Machine-learning estimates, not calculations

P on Ga's site next to Te on O's site in beta-Ga2O3 (C2/m) was studied in ML-estimated HSE06 (remark: shallow levels aren't counted), where its transition level ε(0/2+) measured from the VBM equals 3.46 eV. The I–K complex (I_Te–K_i) in zincblende cadmium(II) telluride was studied in estimated HSE06 (remark: shallow levels aren't counted), where its transition level ε(0/2+) measured from the VBM equals 1.45 eV. The Ag–Cu complex (Ag_Zn–Cu_Zn) in wurtzite zinc monoxide (P63mc) was studied in estimated HSE06 (remark: shallow levels aren't counted), where its transition level ε(1-/0) measured from the VBM equals 1.21 eV. Diffusion of N-site Ti via N vacancies in tantalum(III) nitride (P-6m2) (WC-type) was studied in surrogate r²SCAN, where its migration barrier equals 4.96 eV. Within estimated HSE06, the Cl–H complex (Cl_N–H_i) in wurtzite gallium mononitride (P63mc) is found to have a binding energy Eb ((Cl_N-H_i)^3+ from Cl_N^2+ + H_i^1+, energy cost of separating the pair) of -0.79 eV. Within surrogate HSE06, the Sb–Mn complex (Sb_Hf–Mn_i) in hafnium(IV) silicate (I41/amd) (remark: shallow levels aren't counted) is found to have a transition level ε(3+/4+) measured from the VBM of 1.14 eV. Within surrogate HSE06, Fe on Mg's site next to a vacancy of O in MgO (Fm-3m) (remark: shallow levels aren't counted) is found to have a transition level ε(1-/0) measured from the VBM of 5.84 eV. Within ML-predicted HSE06, the Zr–Cl complex (Zr_Ti–Cl_i) in tetragonal strontium titanium trioxide (I4/mcm) is found to have a binding energy Eb ((Zr_Ti-Cl_i)^1- from Zr_Ti^0 + Cl_i^1-, energy cost of separating the pair) of 0.05 eV. Within ML-predicted HSE06, As hopping between interstitial positions in disilicon dinitride oxide (Cmc21) (orthorhombic, 3+ charge state) is found to have a migration barrier of 0.97 eV. Within ML-predicted HSE06, the Nb–Ti complex (Nb_Hf–Ti_Hf) in monoclinic hafnium(IV) oxide (remark: shallow levels aren't counted) is found to have a transition level ε(2-/1-) measured down from the CBM of 0.92 eV. The Sr–Mn complex (Sr_Zr–Mn_i) in m-zirconium(IV) oxide was studied in surrogate HSE06 (remark: shallow levels aren't counted), where its transition level ε(3-/2-) measured from the VBM equals 4.97 eV. Within surrogate HSE06, Lu on Al's site next to a vacancy of Al in zinc-blende AlAs (F-43m) (remark: shallow levels aren't counted) is found to have a transition level ε(1-/0) measured from the VBM of 0.66 eV. The C–N complex (C_Sn–N_O) in rutile tin(IV) oxide was studied in ML-estimated HSE06, where its binding energy Eb (neutral pair from neutral constituents, energy cost of separating the pair) equals 0.8 eV. Within ML-predicted HSE06, the F–Lu complex (F_Se–Lu_W) in 2H-tungsten(IV) selenide is found to have a binding energy Eb ((F_Se-Lu_W)^1- from F_Se^1+ + Lu_W^2-, energy cost of separating the pair) of 2.01 eV. Within ML-estimated HSE06, the Sn–Cu complex (Sn_Ge–Cu_i) in hexagonal germanium(IV) oxide is found to have a binding energy Eb ((Sn_Ge-Cu_i)^2+ from Sn_Ge^0 + Cu_i^2+, energy cost of separating the pair) of 0.11 eV. C on Hf's site next to La on Zr's site in HfZrO4 (Pc) (an ordered alloy) was studied in ML-HSE06, where its binding energy Eb (EF at the CBM, energy cost of separating the pair) equals 0.23 eV.